compound; symmetry; method; largest principal value of ωp [eV]
Ta₆MoPt; I4/mmm; ML-r²SCAN; 5.12
Ta2Ag3PdAs4; P-4m2; ML-r²SCAN; 3.69
HgIrBi; Pnma; ML-r²SCAN; 4.22
EuRhGa₃; I4mm; ML-r²SCAN; 4.20
ScFe₂Tc₆Ru₃; P6/mmm; ML-r²SCAN; 3.50
Y₂Mg₁₅Zn₂; R3̄m; ML-r²SCAN; 3.75
Na₄Al₂₇Si₉Au₈; Immm; ML-r²SCAN; 4.08
Y₄Cu₂ZnLa; R3̄m; ML-r²SCAN; 3.13